Estimates, from a fitted model

# ML-estimated room-temperature thermal conductivity [W/(m K)]; ML-estimated Debye temperature Θ_D [K]; ML-estimated enthalpy of formation ΔH_f [eV/at.]; ML-estimated hardness [GPa]
Ga$_{0.8}$Al$_{0.2}$Sb is 13.2 275 -0.24 4.30
Er$_3$SbP$_4$ is 8.6 292 -1.2 5.4
Zn$_3$Ga$_2$S$_6$ is 3.35 314 -1.0 3.09
Ag$_3$NdSe$_3$ (space group #62) is 0.459 187 -0.9 1.10
MgCl is 28.3 336 -1.6 1.11